Estimated by a model fitted to DFT

At the ML-estimated HSE06 level, interstitial C next to interstitial Na in 4H-SiC (P63mc) (remark: shallow levels aren't counted) shows a transition level ε(0/−) measured down from the CBM of 1.03 eV.
According to ML-estimated r2SCAN, Si migration by the vacancy mechanism in InGaAs2 (P-4m2) (ordered zinc-blende, on As's site, paired with a vacancy of As, charge -2) has a migration barrier of 2.5 eV.
According to ML-estimated HSE06, Hf at the Si position neighboring P at the N position in β-Si3N4 (P63/m, #176) (remark: shallow levels aren't counted) has a transition level ε(−/2−) measured from the VBM of 4.63 eV.
According to ML-estimated HSE06, S on N's site next to Sb on B's site in h-BN (P63/mmc) has a binding energy E_b ((S_N-Sb_B)⁰ from S_N⁰ + Sb_B⁰, positive = bound) of 2.31 eV.
At the estimated HSE06 level, interstitial Cu next to interstitial H in alpha-quartz SiO2 (P3221) (remark: shallow levels aren't counted) shows a transition level ε(0/2−) measured from the VBM of 7.19 eV.
According to ML-HSE06, Ca at the Si position neighboring Hf at the Si position in sinoite (Si2N2O) (remark: shallow levels aren't counted) has a transition level ε(−/2−) measured from the VBM of 2.49 eV.
According to surrogate HSE06, Be at the Ga position neighboring the H interstitial in GaN has a binding energy E_b ((Be_Ga-H_i)⁰ from Be_Ga⁻ + H_i⁺, positive = bound) of 1.64 eV.
According to ML-HSE06, the Be interstitial neighboring the O interstitial in Ge has a binding energy E_b ((Be_i-O_i)²⁺ from Be_i²⁺ + O_i⁰, positive = bound) of 0.58 eV.
At the ML-HSE06 level, Ag on Si's site next to S on Si's site in diamond cubic Si (Fd-3m) (remark: shallow levels aren't counted) shows a transition level ε(+/0) measured from the VBM of 0.41 eV.
According to ML-estimated HSE06, As at the Ge position neighboring Bi at the Si position in zinc-blende Si0.5Ge0.5 (ordered alloy) (remark: shallow levels aren't counted) has a transition level ε(2+/0) measured from the VBM of 0.5 eV.
According to surrogate r2SCAN, interstitial Ni diffusion in ZnO (+1 charge state) has a migration barrier of 0.48 eV.
At the estimated HSE06 level, B at the W position neighboring Se at the S position in 2H-WS2 (P63/mmc, #194) shows a binding energy E_b ((B_W-Se_S)⁻ from B_W⁻ + Se_S⁰, positive = bound) of 0.12 eV.
According to surrogate r2SCAN, interstitial N diffusion in orthorhombic HfO2 (Pca21, #29) (polar orthorhombic, +1 charge state) has a migration barrier of 1.28 eV.
At the ML-estimated HSE06 level, Ti at the Ge position neighboring Ti at the Ge position in α-quartz GeO2 (remark: shallow levels aren't counted) shows a transition level ε(+/0) measured from the VBM of 0.6 eV.
At the surrogate HSE06 level, Be on Al's site next to Fe on Al's site in wurtzite AlN (P63mc) shows a binding energy E_b (neutral pair from neutral constituents, positive = bound) of 0.29 eV.
According to ML-predicted HSE06, Fe at the Ga position neighboring the Fe interstitial in monoclinic Ga2O3 has a binding energy E_b ((Fe_Ga-Fe_i)⁺ from Fe_Ga⁰ + Fe_i⁺, positive = bound) of 0.26 eV.
At the ML-estimated HSE06 level, Hf at the In position neighboring a native Ga interstitial in monoclinic InGaZnO4 (P2/m, #10) (ordered alloy) shows a binding energy E_b (Fermi level at the valence band maximum, positive = bound) of -0.76 eV.
At the estimated HSE06 level, Fe at the Ga position neighboring Ta at the Ga position in GaSb (remark: shallow levels aren't counted) shows an acceptor ionization energy (0/−) of 0.02 eV.
At the ML-estimated HSE06 level, Vac_O-mediated P_O diffusion in rhombohedral Al2O3 (R-3c, #167) (corundum, +3 charge state) shows a migration barrier of 2.37 eV.
According to ML-estimated HSE06, Lu on Zr's site next to interstitial H in monoclinic ZrO2 (P21/c) has a binding energy E_b ((Lu_Zr-H_i)⁰ from Lu_Zr⁻ + H_i⁺, positive = bound) of 0.35 eV.
At the ML-estimated HSE06 level, S on the Mo site neighboring the Mn interstitial in 2H-MoS2 (P63/mmc, #194) shows a binding energy E_b ((S_Mo-Mn_i)⁺ from S_Mo⁻ + Mn_i²⁺, positive = bound) of 2.17 eV.
According to ML-estimated HSE06, B on Ga's site next to La on Ga's site in zinc-blende GaAs (F-43m) has a binding energy E_b ((B_Ga-La_Ga)⁰ from B_Ga⁰ + La_Ga⁰, positive = bound) of 0.28 eV.
According to surrogate HSE06, Nb at the La position neighboring the Be interstitial in hexagonal La2O3 (P-3m1, #164) has a binding energy E_b ((Nb_La-Be_i)⁴⁺ from Nb_La²⁺ + Be_i²⁺, positive = bound) of 0.14 eV.
According to ML-estimated r2SCAN, Vac_C-mediated Mg_C diffusion in cubic C (Fd-3m, #227) (diamond-cubic, +2 charge state) has a migration barrier of 7.42 eV.